Machine-learning estimates, not calculations

According to ML-HSE06 hybrid DFT, Sb migration by the interstitial mechanism in AlAs (space group F-43m) (zinc-blende, charge +3) has a migration barrier of 1.63 eV.

At the estimated HSE06 hybrid DFT level, tantalum substituting for zinc neighboring beryllium substituting for zinc (Ta_{Zn}–Be_{Zn}) in sphalerite (zinc sulfide) (remark: shallow levels aren't counted) shows a (+/0) defect level above the top of the valence band of 2.87 eV.

At the ML-HSE06 hybrid DFT level, Re migration by the interstitial mechanism in SnO (space group P4/nmm) (tetragonal, charge +1) shows a migration barrier of 1.37 eV.

According to estimated HSE06 hybrid DFT, interstitial fluorine neighboring sodium substituting for cadmium (F_{i}–Na_{Cd}) in zinc-blende cadmium telluride has a binding energy Eb for Fermi level at the valence band maximum (positive if bound) of 0.68 eV.

At the estimated HSE06 hybrid DFT level, nitrogen substituting for oxygen neighboring carbon substituting for tin (N_{O}–C_{Sn}) in cassiterite (tin dioxide) shows a binding energy Eb for (C_{Sn}-N_{O})^{5+} from C_{Sn}^{+} + N_{O}^{4+} (positive if bound) of 3 eV.

According to surrogate HSE06 hybrid DFT, interstitial Ni next to interstitial Si in diamond cubic Si (space group Fd-3m) has a binding energy Eb for neutral pair from neutral constituents (positive if bound) of 0.79 eV.

At the surrogate HSE06 hybrid DFT level, lithium substituting for silicon neighboring lanthanum substituting for zirconium (Li_{Si}–La_{Zr}) in zircon-type ZrSiO4 (remark: shallow levels aren't counted) shows a (2-/3-) defect level below the bottom of the conduction band of 3.68 eV.

According to surrogate r2SCAN meta-GGA, Bi_{i} migration in corundum alumina (space group No. 167) (q = +1) has a migration barrier of 1.7 eV.

At the ML-estimated HSE06 hybrid DFT level, interstitial sodium neighboring interstitial lithium (Na_{i}–Li_{i}) in hafnium oxide (HfO2) (space group No. 29) (remark: shallow levels aren't counted) shows a (0/2-) defect level above the top of the valence band of 5.72 eV.

At the ML-estimated HSE06 hybrid DFT level, indium substituting for silicon neighboring boron substituting for silicon (In_{Si}–B_{Si}) in beta-silicon nitride shows a binding energy Eb for neutral pair from neutral constituents (positive if bound) of 0.9 eV.

At the ML-predicted HSE06 hybrid DFT level, S_{i} migration in zinc-blende ZnTe (space group No. 216) (q = 0) shows a migration barrier of 0.65 eV.

At the ML-predicted HSE06 hybrid DFT level, fluorine substituting for oxygen neighboring calcium substituting for indium (F_{O}–Ca_{In}) in cubic indium oxide shows a binding energy Eb for (Ca_{In}-F_{O})^{+} from Ca_{In}^{0} + F_{O}^{+} (positive if bound) of 0.45 eV.

At the ML-HSE06 hybrid DFT level, a vacancy on the oxygen sublattice neighboring niobium substituting for zinc (V_{O}–Nb_{Zn}) in IGZO (InGaZnO4) (space group No. 10) (an ordered alloy) (remark: shallow levels aren't counted) shows a (5+/3+) defect level above the top of the valence band of 1.69 eV.

According to surrogate HSE06 hybrid DFT, silicon substituting for germanium neighboring sulfur substituting for oxygen (Si_{Ge}–S_{O}) in rutile germanium dioxide has a binding energy Eb for Fermi level at the valence band maximum (positive if bound) of 0.34 eV.

According to ML-predicted HSE06 hybrid DFT, Ge on C's site next to a vacancy of C in C (space group Fd-3m) (remark: shallow levels aren't counted) has a (+/0) defect level above the top of the valence band of 0.3 eV.

According to surrogate HSE06 hybrid DFT, interstitial copper neighboring calcium substituting for zirconium (Cu_{i}–Ca_{Zr}) in HZO (HfZrO4) (space group No. 7) (an ordered alloy) has a binding energy Eb for Fermi level at the host's own trapped hole's level (positive if bound) of 0.15 eV.

According to surrogate HSE06 hybrid DFT, lithium substituting for gallium neighboring lithium substituting for gallium (Li_{Ga}–Li_{Ga}) in cubic gallium antimonide has a binding energy Eb for (Li_{Ga}-Li_{Ga})^{3-} from Li_{Ga}^{2-} + Li_{Ga}^{2-} + h⁺ (positive if bound) of -0.53 eV.

At the ML-HSE06 hybrid DFT level, rhenium substituting for aluminum neighboring hafnium substituting for aluminum (Re_{Al}–Hf_{Al}) in wurtzite aluminum nitride (space group No. 186) shows a binding energy Eb for Fermi level in the middle of the gap (positive if bound) of -0.09 eV.

According to surrogate r2SCAN meta-GGA, Br migration by the vacancy mechanism in GaN (space group P63mc) (wurtzite, on N's site, paired with a vacancy of N, charge -1) has a migration barrier of 4.26 eV.

According to ML-HSE06 hybrid DFT, Sr on La's site next to interstitial Cu in hexagonal La2O3 (space group P-3m1) has a binding energy Eb for (Sr_{La}-Cu_{i})^{2+} from Sr_{La}^{0} + Cu_{i}^{2+} (positive if bound) of 0.55 eV.

At the estimated HSE06 hybrid DFT level, C on Ge's site next to interstitial Cl in diamond-cubic Ge (space group Fd-3m) shows a binding energy Eb for Fermi level at the valence band maximum (positive if bound) of 0.5 eV.

According to surrogate HSE06 hybrid DFT, Cl on As's site next to Si on As's site in cubic BAs (space group F-43m) has a binding energy Eb for neutral pair from neutral constituents (positive if bound) of 1.81 eV.

According to estimated HSE06 hybrid DFT, interstitial copper neighboring nitrogen substituting for fluorine (Cu_{i}–N_{F}) in alpha-calcium fluoride (remark: shallow levels aren't counted) has a (-/3-) defect level above the top of the valence band of 9.04 eV.

At the ML-HSE06 hybrid DFT level, a defect pair of beryllium-site silver and oxygen-site arsenic in wurtzite BeO (space group P6_3mc, hexagonal) shows a binding energy Eb for Fermi level at the conduction band minimum (positive if bound) of -0.33 eV.